Surrogate-model predictions

* YPd3(100) on top of Cu3TaTe4(100): surrogate r2SCAN+rVV10 (remark: this method failed a lab check: work of separation) interfacial work of separation 1.76 J/m2
* Imma BaAg2(112) on Pm-3m TbZn(100): surrogate r2SCAN+rVV10 interfacial work of separation 1.89 J/m2
* Cs(100) on top of cubic La(111): surrogate r2SCAN+rVV10 interfacial work of separation 0.42 J/m2
* PtCoO2(11-20) on top of TlI(001): surrogate r2SCAN+rVV10 (remark: this method failed a lab check: work of separation) interfacial work of separation 0.95 J/m2
* Na(110)/SrO(001) (rock salt structure) interface: surrogate r2SCAN+rVV10 (remark: this method failed a lab check: a work of adhesion's change between two substrates) interfacial work of separation 0.37 J/m2
* NiS(02-21) on top of SmRh(110): surrogate r2SCAN+rVV10 interfacial work of separation 2.61 J/m2
* Pb(111)/Sr-terminated SrHfO3(010) (orthorhombic perovskite structure) interface: surrogate r2SCAN+rVV10 (remark: this method failed a lab check: a work of adhesion's change between two substrates) interfacial work of separation 0.57 J/m2
* Pb(111)/TaC(001) (rock salt structure) interface: surrogate r2SCAN+rVV10 (remark: this method has passed no lab check, and failed one on pairs that react) interfacial work of separation 1.01 J/m2
* TiAl(101)/LiYF4(101) (scheelite structure) interface: surrogate r2SCAN+rVV10 (remark: this method failed a lab check: a work of adhesion's change between two substrates) interfacial work of separation 0.7 J/m2
* SmSI(0001) on top of AlP(100): surrogate r2SCAN+rVV10 interfacial work of separation 0.31 J/m2
* I4/mcm Fe2B(101) on Fm-3m LaBi(100): surrogate r2SCAN+rVV10 interfacial work of separation 1.69 J/m2
* V3Sb(110) on top of CaF2(110): surrogate r2SCAN+rVV10 (remark: this method failed a lab check: work of separation) interfacial work of separation 1.59 J/m2
* P63/mmc Cd(0001) on Fm-3m LaH2(111): surrogate r2SCAN+rVV10 interfacial work of separation 1.22 J/m2
* TmAu(111) on top of SrPd2(111): surrogate r2SCAN+rVV10 interfacial work of separation 2.27 J/m2
* CoGe(110) on top of NiAl(110): surrogate r2SCAN+rVV10 interfacial work of separation 3.28 J/m2
* C2/m Nb2Se(001) on P42/nmc HfO2(001): surrogate r2SCAN+rVV10 (remark: this method failed a lab check: work of separation) interfacial work of separation 1.14 J/m2
* monoclinic MoO2(10-1) on top of Hf(0001): surrogate r2SCAN+rVV10 interfacial work of separation 4.3 J/m2
* Fm-3m NiSi2(111) on P-3m1 ZrTe2(0001): surrogate r2SCAN+rVV10 interfacial work of separation 0.64 J/m2
* BaMg2P2(0001) on top of Ge2Sb2Te5(0001): surrogate r2SCAN+rVV10 interfacial work of separation 0.56 J/m2
* TiSi2(010) [Cmcm] on top of ZnO(10-10): surrogate r2SCAN+rVV10 (remark: this method failed a lab check: work of separation) interfacial work of separation 2.21 J/m2
* Fm-3m Ni(111) on Fddd TiGe2(111): surrogate r2SCAN+rVV10 interfacial work of separation 3 J/m2
* AuSn4(010) on top of PtGe2(010): surrogate r2SCAN+rVV10 interfacial work of separation 1.31 J/m2
* CoGe(001) on top of Ir4Si5(001): surrogate r2SCAN+rVV10 interfacial work of separation 4 J/m2
* MnIr(110) on top of AlNbO4(20-1): surrogate r2SCAN+rVV10 (remark: this method failed a lab check: work of separation) interfacial work of separation 1.09 J/m2
* ZrSiSe(001) on top of TiAl(110): surrogate r2SCAN+rVV10 interfacial work of separation 1.34 J/m2
* Ta2Si(101) on top of K2HgO2(001): surrogate r2SCAN+rVV10 (remark: this method failed a lab check: work of separation) interfacial work of separation 1.61 J/m2
* LuPd(110) on top of Hf3Ge2(110): surrogate r2SCAN+rVV10 interfacial work of separation 3.07 J/m2
* SrCl2(111) on top of HfPdSn(110): surrogate r2SCAN+rVV10 interfacial work of separation 0.78 J/m2
* TaSi2(0001) on top of RbH(100): surrogate r2SCAN+rVV10 (remark: this method failed a lab check: work of separation) interfacial work of separation 1.2 J/m2
* NbIr3(111) on top of Ta(111): surrogate r2SCAN+rVV10 interfacial work of separation 4.87 J/m2
* ZrTe(11-20) on top of Na3P(0001): surrogate r2SCAN+rVV10 (remark: this method failed a lab check: work of separation) interfacial work of separation 0.88 J/m2
* Fe(111) on top of V3B4(112): surrogate r2SCAN+rVV10 interfacial work of separation 5.03 J/m2